Neural-network predictions for real and hypothetical materials:

When Rh6Zn5B [Immm] is calculated with ML-r²SCAN, the bare plasma frequency ωpl is 5.61 eV.
We ran ML-HSE06 + SOC on the junction between ZnxMg1−xS (x = 0.0625) and In0.3125Al0.6875As0.9375P0.0625, (001) orientation, at the in-plane lattice constant of In0.25Ga0.75As (remark: this method failed a lab check) and found that its barrier height for electrons going from Zn0.0625Mg0.9375S to In0.3125Al0.6875As0.9375P0.0625 is -0.10 eV.
We ran ML-r2SCAN on a learned potential's paths on Pd migration by the interstitial mechanism in CuCo2PdTe6 [P-31m] (path: the easiest) and found that its E_mig is 0.72 eV.
We ran ML-r²SCAN on a neutral Si vacancy in SiN [P-3m1] (silicon-rich environment) and found that its formation energy is 5.28 eV.
We ran ML-r2SCAN+rVV10 on cubic CaSe (100)/hexagonal MoTe2 (0001) (remark: this method failed a lab check) and found that its work of separation per unit area is 0.33 J/m^2.
When amorphous Si60Sr40 oxynitride with 26% N is calculated with ML-r2SCAN+rVV10 (remark: a learned potential made the glass), the energy of formation ΔEf is -2.65 eV per atom.
We ran ML-r²SCAN on NaAc2O17C [Cm] and found that its enthalpy of formation is -1.09 eV per atom.
When the (110) surface of Ta3CoSnRu2 [Fm-3m] is calculated with ML-r²SCAN, the surface energy per unit area is 2.22 J/m^2.